Predictions of a model fitted to DFT for possibly hypothetical materials (not first-principles results):

Calculations on CdBrF (space group P4/nmm) with ML-r²SCAN+rVV10 yield a hole effective mass m$_{p}$* of 1.70 m₀.
Calculations on the (01-1) surface of ZrN2O5 (space group P-1) with ML-DFT (r2SCAN) yield a VBM depth below vacuum of 7.22 eV.
With ML-DFT (r2SCAN), we obtain for Li$_{7}$N$_{2}$At (space group R3m) a bulk modulus of 41.9 GPa.
With ML-r²SCAN+rVV10, we obtain for amorphous Zn$_{23.5}$Ta$_{11.8}$Hf$_{3.9}$O$_{60.8}$ (remark: a learned potential made the glass) a density ρ of 7.14 g/cc.
Calculations on the (221) surface of ZnIn2P2Br2 (space group P4/mmm) with ML-DFT (r2SCAN) yield a VBM depth below vacuum of 5.85 eV.
Calculations on ZnMnO$_{3}$ (001) (space group Pnma) (from the bulk band edges) with ML-hybrid DFT (HSE06) yield a VBM depth below vacuum of 7.48 eV.
With ML-DFT (r2SCAN), we obtain for In in Al at 600 K a ΔG$_{seg}$ at grain boundaries of -0.51 eV.
Calculations on antisite Sn on the Sr sublattice (Sn$_\text{Sr}$) in Sr$_{6}$SnO$_{8}$ (space group Fm$\bar{3}$m) (in the growth that favours it most) with ML-r²SCAN with HSE06 band edges (remark: further charges may be stable) yield a midgap formation energy of 0.15 eV.